# Values estimated by a neural network for known or invented materials (not first-principles results)

We ran ML-r²SCAN on La5Sr4Ca3 (space group P-1, triclinic) and found that its stiffness matrix element C33 is 36 GPa. We ran ML-r²SCAN on DyFe2Co9 (space group P4/mbm) and found that its incompressibility K is 167 GPa. We ran ML-r²SCAN shifted to the HSE06 gap + SOC on CsNaBeBr4 (space group P21/m, monoclinic) and found that its index of refraction n for 589 nm light is 1.78. We ran ML-r²SCAN+U on YBa4Au3O12 (space group Im-3) and found that its incompressibility K is 97 GPa.